Calculated results with some random noise added

* zircon (ZrSiO4), defect pair of an Al-on-Si substitution and an O vacancy (AlSi–VO): approximate HSE06 hybrid DFT acceptor ionization energy (0/−) 3.71 eV
* monoclinic ZrO2, defect pair of a Sc-on-Zr substitution and a Ta-on-Zr substitution (ScZr–TaZr): approximate HSE06 hybrid DFT (+/0) thermodynamic transition level above the valence band edge 0.24 eV